compound & functional & remark & result \\
\hline
amorphous Si59Y29Ta12 oxynitride with 34% N & ML-r²SCAN & a learned potential made the glass & formation energy per atom -2.48 eV atom⁻¹ \\
amorphous Ge27As39Te30Se4 & ML-r2SCAN+D3 & a learned potential made the glass & estimated electronic band gap ignoring tail states 1.10 eV \\